Surrogate-model predictions

We ran ML-predicted HSE06 on the N_O-Co_i pair in bixbyite In2O3 (remark: shallow levels aren't counted) and found that its charge transition level (+1/0) below the conduction band minimum is 0.06 eV.

We ran ML-predicted HSE06 on the O-on-N substitution in the first coordination shell of the Ga interstitial in wurtzite GaN (remark: shallow levels aren't counted) and found that its position of the +2/+1 level above the VBM is 2.5 eV.

We ran ML-HSE06 on P on Mo's site next to Se on S's site in molybdenite (MoS2) [P63/mmc] and found that its binding energy (positive if they attract) (P_Mo(0) + Se_S(0) → P_Mo–Se_S(0)) is 0.01 eV.

When a nearest-neighbor pair of a cobalt interstitial and arsenic at a silicon site in silicon is calculated with ML-estimated HSE06 (remark: shallow levels aren't counted), the E(+1/0) − E_VBM is 0.85 eV.

We ran ML-predicted HSE06 on the nearest-neighbour pair of P on the In sublattice and a single Li atom replacing In in zinc-blende InP (remark: shallow levels aren't counted) and found that its transition level above valence band (+1/0) is 0.04 eV.

We ran surrogate HSE06 on substitutional Mg on the Si site and Ga at a site normally held by Si on neighbouring sites in beta-Si3N4 (remark: shallow levels aren't counted) and found that its ε(-2/-3) measured down from the conduction band edge is 3.31 eV.

When Pd migration by the interstitial mechanism in BN [F-43m] (zinc-blende, charge +2) is calculated with estimated r2SCAN, the rate-limiting migration barrier is 1.5 eV.

We ran ML-estimated HSE06 on the 1NN complex of P occupying one In site with Sr on the Ga sublattice in CuAu-I ordered InGaAs2 [P-4m2] (an ordered alloy) and found that its energy released by the reaction P_In(+2) + Sr_Ga(-1) → P_In–Sr_Ga(+1) is 0.94 eV.

We ran ML-predicted HSE06 on the Si_Ge substitutional defect and a single Cr interstitial on neighbouring sites in rutile GeO2 and found that its binding energy (positive if they attract) (between neutral defects) is 0.21 eV.

When Cd(i), q = +2 in WSe2 (bulk 2H) is calculated with estimated HSE06, the hopping barrier for long-range diffusion is 0.86 eV.

When In on Hf's site next to a vacancy of O in polar orthorhombic HfO2 [Pca21] is calculated with ML-HSE06 (remark: shallow levels aren't counted), the +2/+1 charge-state transition energy above the VBM is 0.34 eV.

We ran ML-predicted HSE06 on As replacing a Si atom next to a K interstitial in zinc-blende SiGe [F-43m] (an ordered alloy) and found that its binding energy with the Fermi level at mid-gap is -0.3 eV.

We ran ML-estimated HSE06 on a nearest-neighbor pair of carbon substituting for hafnium and beryllium in place of one hafnium atom in Hf0.5Zr0.5O2 in hafnia's polar orthorhombic form, with Hf and Zr in alternate (001) planes (remark: shallow levels aren't counted) and found that its ε(+3/+2) − E_V is 0.67 eV.

We ran ML-predicted HSE06 on a complex of Sn on the Al site and a Zr atom occupying an Al site in w-AlN (remark: shallow levels aren't counted) and found that its transition level below conduction band (-1/-2) is 0.24 eV.

When the interstitial Fe atom in the +3 charge state in rock-salt MgO is calculated with ML-predicted r2SCAN, the rate-limiting migration barrier is 0.99 eV.

We ran ML-predicted HSE06 on the S_O substitutional defect adjacent to Ga occupying one Ti site in antiferrodistortive SrTiO3 and found that its binding energy of the +5 complex is 1 eV.